## CaCdHf2O6 in R-3
ML-r2SCAN+D4 results
shear modulus: 58 GPa

## Ca3O(ORb)4 in P-3m1
ML-r2SCAN+D4 results
shear modulus: 21.1 GPa

## La2Cu6P5 in I4/mmm
ML-r2SCAN+rVV10 results
shear modulus: 48.2 GPa

## Mg2(SO3)(SO4) in P213
ML-r²SCAN results
shear modulus: 35.7 GPa

## NiTiN2 in I-42d
ML-r²SCAN results
shear modulus: 49 GPa

## Mn11Zr5O26 in P-1
ML-r²SCAN results
shear modulus: 70 GPa

## Zr2TiNbSb4 in P63/m
ML-r²SCAN results
shear modulus: 57 GPa

## WC-type zirconium monotelluride
ML-GGA-PBEsol results
shear modulus: 62 GPa

## Cu6TeSeS4 in P321
ML-r2SCAN+rVV10 results
shear modulus: 18.2 GPa

## Nd2Zr3O8Cl2 in Pbcn
ML-r2SCAN+rVV10 results
shear modulus: 43.5 GPa

## YPtIn in Pbcm
ML-r²SCAN results
shear modulus: 34.0 GPa

## Cs8U4Pd3O21 in Cmcm
ML-r²SCAN results
shear modulus: 26.3 GPa

## Na3LaCe2Se6 in C2/m
ML-r2SCAN+rVV10 results
shear modulus: 24.4 GPa

## Ca2Pt2In3P in Cm
ML-r²SCAN results
shear modulus: 35.0 GPa

## CrSr3Pt3 in P63/m
ML-r²SCAN results
shear modulus: 23.9 GPa

## Zn3Cu3Te2O12 in P3c1
ML-r²SCAN results
shear modulus: 58 GPa